Estimated by a model fitted to DFT

YbSi2(10-11)/Ti2InN(0001) interface
functional: ML-estimated r2SCAN+rVV10
work of separation (WoS): 3.53 J m-2

Pm-3m VIr3(110) on I4/m Hf5Te4(100)
functional: ML-estimated r2SCAN+rVV10
work of separation (WoS): 3.65 J m-2

Pm-3m ScPt3(110) on P63/mmc PtSn(10-10)
functional: ML-estimated r2SCAN+rVV10
work of separation (WoS): 3.17 J m-2

P63/mmc Co(10-10) on I4/mcm CuAl2(110)
functional: ML-estimated r2SCAN+rVV10
work of separation (WoS): 3.95 J m-2

SiO2(001) [I-42d]/hexagonal CdS(11-20) interface
functional: ML-estimated r2SCAN+rVV10
work of separation (WoS): 1.14 J m-2

TiB(101)/WB2(0001) interface
functional: ML-estimated r2SCAN+rVV10
work of separation (WoS): 5.6 J m-2

Cu(111) on BeO(11−20) (wurtzite structure)
functional: ML-estimated r2SCAN+rVV10
remark: this method failed a lab check: a work of adhesion's change between two substrates
interfacial cleavage energy: 0.72 J m-2

YGa2(10-11)/Pd2Si(11-21) interface
functional: ML-estimated r2SCAN+rVV10
work of separation (WoS): 2.47 J m-2

P6/mmm TiB2(0001) on Fm-3m SnTe(100)
functional: ML-estimated r2SCAN+rVV10
remark: this method failed a lab check: work of separation
work of separation (WoS): 3.09 J m-2

P63/mmc V2AlC(0001) on P42/mnm TaO2(110)
functional: ML-estimated r2SCAN+rVV10
work of separation (WoS): 2.97 J m-2

Im-3m W(110) on Pnma BaH2(001)
functional: ML-estimated r2SCAN+rVV10
remark: this method failed a lab check: work of separation
work of separation (WoS): 1.74 J m-2

Ru5Si3(010)/ZnCN2(110) interface
functional: ML-estimated r2SCAN+rVV10
remark: this method failed a lab check: work of separation
work of separation (WoS): 1.23 J m-2

Sr2Ru3O10(10-1)/Cu(100) interface
functional: ML-estimated r2SCAN+rVV10
work of separation (WoS): 2.03 J m-2

Pnma Co2Si(100) on Fm-3m BaS(100)
functional: ML-estimated r2SCAN+rVV10
remark: this method failed a lab check: work of separation
work of separation (WoS): 1.57 J m-2

MgGeN2(100)/BiTaO4(110) interface
functional: ML-estimated r2SCAN+rVV10
work of separation (WoS): 1.75 J m-2

Fm-3m Pt(110) on R-3m Sr2NI(0001)
functional: ML-estimated r2SCAN+rVV10
remark: this method failed a lab check: work of separation
work of separation (WoS): 0.67 J m-2

KPrO2(10-14)/SrAl4O7(110) interface
functional: ML-estimated r2SCAN+rVV10
work of separation (WoS): 1.52 J m-2

YPd3(110)/Cu(110) interface
functional: ML-estimated r2SCAN+rVV10
work of separation (WoS): 3.21 J m-2

Ti3O(0001)/Fe2O3(0001) interface
functional: ML-estimated r2SCAN+rVV10
remark: this method failed a lab check: work of separation
work of separation (WoS): 3.83 J m-2

ErAs(100)/VB(010) interface
functional: ML-estimated r2SCAN+rVV10
work of separation (WoS): 2.55 J m-2

ZrRh3(111)/Ti2InN(0001) interface
functional: ML-estimated r2SCAN+rVV10
work of separation (WoS): 5.26 J m-2

Ac(111)/SrPd5(0001) interface
functional: ML-estimated r2SCAN+rVV10
work of separation (WoS): 3.96 J m-2

PdTe(0001)/PdTe2(0001) interface
functional: ML-estimated r2SCAN+rVV10
work of separation (WoS): 1.81 J m-2

Ti(0001)/VTc(111) interface
functional: ML-estimated r2SCAN+rVV10
work of separation (WoS): 5.32 J m-2